- Pt2In3 intermetallic in P-3m1, no. 164, interstitial In diffusion, path: the easiest: ML-r2SCAN on a learned potential's paths E_mig 0.48 eV
- TbPd2Ge in Pnma, Pd migration by the interstitial mechanism, path: the easiest: ML-r2SCAN on a learned potential's paths E_mig 0.30 eV
- GaSb3Te6 in R-3m, Te migration by the interstitial mechanism, path: the easiest: ML-r2SCAN+rVV10 on a learned potential's paths E_mig 0.27 eV
- SiO2 in P4_2/mnm, no. 136, O vacancy hopping, ion charge: -2, path: the easiest: ML-r2SCAN on a learned potential's paths E_mig 2.20 eV
- Sr2SnO4 in I4/mmm, Sr migration by the vacancy mechanism, charge: 2, path: the easiest: ML-HSE06 on a learned potential's paths E_mig 1.27 eV
- Zr13Ge9Mo26 in Pca2_1, no. 29, Mo vacancy hopping, path: the easiest: ML-r2SCAN on a learned potential's paths E_mig 2.01 eV
- BeO in Fm-3m, Be migration by the vacancy mechanism, charge: 2, path: the easiest: ML-HSE06 on a learned potential's paths E_mig 1.46 eV
- SrMg3SbAs4P in P2_1/c, no. 14, interstitial Sb diffusion, ion charge: 3, path: the easiest: ML-r2SCAN+rVV10 on a learned potential's paths E_mig 0.51 eV